All values below are estimates from a machine-learned model of what the named method would give, not calculations or measurements. Some random noise has been added.

The predicted work of separation (relaxed, with the impurity staying on whichever surface gives the lower energy) for the interface between TiN(001) and TiO2(100) (rutile structure) containing an amount of H equivalent to 0.20 ML (remark: not checked against measurements), using surrogate r2SCAN, is 0.9 J/m2.
Within the surrogate r2SCAN+rVV10 approximation, the relaxed interfacial work of separation for Ru(0001) on rock salt-type SrO(110) with 4.5 atoms/nm² of P between them (remark: this method failed a lab check: a work of adhesion's change between two substrates) takes the value 2.1 J/m2.
The table lists the surrogate HSE06 neutral-pair binding energy for a single Sn atom replacing Zn next to Au at an interstitial site in zinc-blende ZnSe as about 2.5 eV.
Next is Au(111) deposited over a sheet density of 3.4e14 H atoms per cm² on baddeleyite-type HfO2(-111) (remark: not checked against measurements), where surrogate r2SCAN puts the relaxed film-substrate work of separation at 0.4 J/m².
